Surrogate-model predictions

HfZrO4 [Pc], Sb on Zr's site next to Si on Zr's site, an ordered alloy; estimated HSE06 hybrid DFT (remark: shallow levels aren't counted); transition level above valence band (+1/-1): 3.91 eV